Estimated by a model fitted to DFT

Q: What does ML-estimated r2SCAN+rVV10 give for P42/mnm MoO2(101) on P42/m La2Pd2O5(110) (remark: this method failed a lab check: work of separation)?
A: The work of interfacial separation is 1.9 J m-2.

Q: What does ML-estimated r2SCAN+rVV10 give for Co2FeAl(110) grown on ZrTe3(001)?
A: The work of interfacial separation is 1.6 J m-2.

Q: What does ML-estimated r2SCAN+rVV10 give for Fd-3m LaMg2(100) on Fm-3m NaBr(110) (remark: this method failed a lab check: work of separation)?
A: The work of interfacial separation is 0.7 J m-2.

Task: estimate the ML-estimated r2SCAN+rVV10 result for the interface between Ni(111) and MoSi2(001) (remark: this method has passed no lab check, and failed one on pairs that react).
Answer: work of separation (WoS) 4.6 J m-2

Task: estimate the ML-estimated r2SCAN+rVV10 result for WP2(010) grown on Ti2GaC(0001).
Answer: work of interfacial separation 3.8 J m-2

Task: estimate the ML-estimated r2SCAN+rVV10 result for PrCd(110) grown on Ta3B2(100).
Answer: work of interfacial separation 2.9 J m-2

Q: What does ML-estimated r2SCAN+rVV10 give for LaRu2(100) grown on Bi2Ir2O7(100)?
A: The work of interfacial separation is 4.4 J m-2.

Task: estimate the ML-estimated r2SCAN+rVV10 result for Tl(10-11) grown on CrB4(001).
Answer: work of interfacial separation 1.6 J m-2

Q: What does ML-estimated r2SCAN+rVV10 give for Ti2O(01-11) grown on K3As(0001) (remark: this method failed a lab check: work of separation)?
A: The work of interfacial separation is 0.8 J m-2.

Task: estimate the ML-estimated r2SCAN+rVV10 result for Pm-3n Nb3Au(100) on R-3m NaN3(01-12) (remark: this method failed a lab check: work of separation).
Answer: work of interfacial separation 1.2 J m-2

Task: estimate the ML-estimated r2SCAN+rVV10 result for tetragonal MoO2(100) grown on SrCO3(100) (remark: this method failed a lab check: work of separation).
Answer: work of interfacial separation 1.1 J m-2

Task: estimate the ML-estimated r2SCAN+rVV10 result for TbMg(111) grown on VIr3(110).
Answer: work of interfacial separation 4.2 J m-2

Task: estimate the ML-estimated r2SCAN+rVV10 result for YMg(100) grown on tetragonal YSi2(103).
Answer: work of interfacial separation 2.6 J m-2

Q: What does ML-estimated r2SCAN+rVV10 give for Ti2GaN(0001) grown on Yb(100)?
A: The work of interfacial separation is 2.4 J m-2.

Q: What does ML-estimated r2SCAN+rVV10 give for Re(10-10) grown on Y4C5(010)?
A: The work of interfacial separation is 4 J m-2.

Task: estimate the ML-estimated r2SCAN+rVV10 result for Pnnm RuP2(101) on Fd-3m ZnGa2O4(100).
Answer: work of interfacial separation 2.2 J m-2

Task: estimate the ML-estimated r2SCAN+rVV10 result for PtGe(001) grown on ZrRu(100).
Answer: work of interfacial separation 3.7 J m-2

Task: estimate the ML-estimated r2SCAN+rVV10 result for KCl(100) grown on Cu2ZnSiTe4(001).
Answer: work of interfacial separation 0.3 J m-2

Task: estimate the ML-estimated r2SCAN+rVV10 result for Nb5Si3(101) grown on CdP2(100) (remark: this method failed a lab check: work of separation).
Answer: work of interfacial separation 2.2 J m-2

Q: What does ML-estimated r2SCAN+rVV10 give for RuSi(100) grown on SnTe(100)?
A: The work of interfacial separation is 2 J m-2.

Q: What does ML-estimated r2SCAN+rVV10 give for ZrS3(001) grown on LiCl(100)?
A: The work of interfacial separation is 0.2 J m-2.

Task: estimate the ML-estimated r2SCAN+rVV10 result for Mo(110) grown on Nb2AlC(10-10).
Answer: work of interfacial separation 3.3 J m-2

Task: estimate the ML-estimated r2SCAN+rVV10 result for CaCl2(010) grown on Ba2PbO4(001).
Answer: work of interfacial separation 0.4 J m-2

Q: What does ML-estimated r2SCAN+rVV10 give for Pd(111) on Ta2Si(101) (CuAl2 structure) (remark: this method has passed no lab check, and failed one on pairs that react)?
A: The work of separation (WoS) is 4.7 J m-2.